# Learned estimates of DFT results for known or invented materials (not simulated directly)

Within ML-r2SCAN, CaP2O4 in I4_1/a (300 K) is found to have a lattice thermal conductivity (c) of 3.7 W/(m K).

Within ML-r2SCAN+U, MnAlO(PaO4) in P2_1/c is found to have a mean phonon frequency of 363 cm-1.

Ca2YMg3 in P4/mmm was studied in ML-r2SCAN, where its wavelength (dip in reflectance) equals 529 nm.

Within ML-HSE06, TiOBr in Pmmn is found to have an electronic polarisability of 7.1 Å³ per formula unit.